Machine-learning estimates (not simulated directly):

a cubic ZnS (111)B/cubic Ge (100) junction was studied in ML-r²SCAN+rVV10, where its shortest nearest-neighbour distance across the interface equals 2.31 Å.
Within ML-r²SCAN, Au5Ba3Ge14 in I4mm is found to have an imaginary part of the interband dielectric function at 0.75 eV of 50.8.
Within ML-r²SCAN+U, NiO3Pb in P-1 is found to have a Θ_D from the first moment of the phonon DOS of 604 K.
Within ML-HSE, Ca5Ga6O14 in Cmc21 is found to have a clamped-ion polarisability of 32.4 Å³ per formula unit.